Estimated by a model fitted to DFT

{"compound": "HfZrO4", "space_group": "Pc", "system": "C on O's site next to Na on Zr's site, an ordered alloy", "method": "ML-predicted DFT-HSE06", "binding energy (positive if they attract) (C_O(+2) + Na_Zr(-3) → C_O–Na_Zr(-1)) [eV]": 1.91}
{"compound": "monoclinic HfO2", "space_group": "P21/c", "system": "Ta on Hf's site next to interstitial Li", "method": "ML-estimated DFT-HSE06", "remark": "shallow levels aren't counted", "transition level above valence band (+1/0) [eV]": 4.78}
{"compound": "ZrSiO₄", "space_group": "I4₁/amd", "system": "beryllium-vacancy pair (Be(Zr)–V(Zr))", "method": "estimated DFT-HSE06", "binding energy (positive if they attract) (Be_Zr(-2) + v_Zr(-4) → Be_Zr–v_Zr(-6)) [eV]": -1.69}
{"compound": "Ag", "space_group": "Fm-3m", "system": "In migration by the vacancy mechanism, fcc, on Ag's site, paired with a vacancy of Ag", "method": "ML-DFT-r2SCAN", "migration barrier [eV]": 0.67}
{"compound": "beta-Ga₂O₃", "system": "carbon-fluorine pair (C(O)–Fᵢ)", "method": "ML-DFT-HSE06", "remark": "shallow levels aren't counted", "transition level above valence band (+4/+3) [eV]": 1.01}
{"compound": "Ge", "system": "fluorine-phosphorus pair (F(Ge)–P(Ge))", "method": "ML-predicted DFT-HSE06", "remark": "shallow levels aren't counted", "transition level above valence band (-1/-2) [eV]": 0.72}
{"compound": "wurtzite GaN", "space_group": "P63mc", "system": "P on Ga's site next to Si on N's site", "method": "estimated DFT-HSE06", "remark": "shallow levels aren't counted", "transition level above valence band (+2/+1) [eV]": 0.44}
{"compound": "rutile SnO₂", "space_group": "P4₂/mnm", "system": "nitrogen-selenium pair (N(O)–Se(O))", "method": "ML-DFT-HSE06", "remark": "shallow levels aren't counted", "transition level above valence band (+5/+4) [eV]": 0.17}